Values estimated by a neural network (not first-principles results).

compound, space group, system, method, γ_surf [J m⁻²]
Mg3Cr3CdGaSe10, P321, (11-21) surface, ML-r2SCAN+rVV10, 0.71
RaGe2O2, R3, (02-21) surface, ML-DFT (r2SCAN), 0.51
Sc2ZrO5, Cmc21, (010) surface, ML-DFT (r2SCAN), 1.26
trigonal NaTi₆Ta₄V₃NS₂₅(112̄0) slab, No. 143, -, ML-DFT (r2SCAN), 0.55
orthorhombic strontium bismuth aluminum sulfide (Sr₂BiAlS₅), No. 36, (010) facet, ML-r2SCAN+D4, 0.58
IrNi2, Fm-3m, (210) surface, ML-DFT (r2SCAN), 2.48
orthorhombic Sr-Ni-Zn compound Sr₂Ni₅Zn₅(112) slab, No. 47, -, ML-DFT (r2SCAN), 1.20
monoclinic Zr-Mo compound Zr₅Mo(001) slab, No. 12, -, ML-DFT (r2SCAN), 1.59